Learned estimates of DFT results (not calculations)

| crystal | symmetry | case | functional | remark | defect's formation energy in mid-gap, under the growth that favours it [eV] |
|---|---|---|---|---|---|
| Ga3N3OZn | P1, triclinic | Co-on-Ga substitution (CoGa) | an ML model of the study of a defect (r²SCAN, against HSE06's band edges) | further charges may be stable | 2.5 |
| SiO2 | C2/c | interstitial Ag | an ML model of the study of a defect (r²SCAN, against HSE06's band edges) | further charges may be stable | 2.7 |